Rough figures, taken from calculations and perturbed at random.

For a system consisting of diffusion of O-site C via O vacancies in monoclinic hafnia (q=0), the approximate HSE06 energy of the highest saddle point for an impurity jump is about 2.8 eV.
For diffusion of O-site N via O vacancies in α-quartz silica (q=+1) (remark: r2SCAN's barrier changed by -0.33 eV from the smaller supercell to the larger, so it may not be converged in the cell's size; In r2SCAN a form with the empty site further from the guest, or the host further rearranged, lies up to 1.1 eV below the lowest compact form; The r2SCAN search in 72 sites also met a path whose top is at only about 3.4 eV), approximate HSE06 gives the energy of the highest saddle point for an impurity jump as about 3.99 eV.
For Ti migration by the vacancy mechanism in CdTe (F-43m, zinc-blende, on Cd's site, paired with a vacancy of Cd, charge 0), the energy of the highest saddle point for an impurity jump at the approximate r²SCAN level of theory is 1.26 eV.
In the case of diffusion of O-site C via O vacancies in corundum aluminum oxide (q=0), the energy of the highest saddle point for an impurity jump from approximate r²SCAN is about 2.7 eV.
In the approximate r²SCAN description of diffusion of Hf-site In via Hf vacancies in polar orthorhombic hafnia (q=-5) (remark: The guest and the vacancy have formal charges of one sign, so they may repel, and be kept together only by the definition; The r2SCAN search in 96 sites also met a path whose top is at only about 2.2 eV), the energy of the highest saddle point for an impurity jump is 2.22 eV.
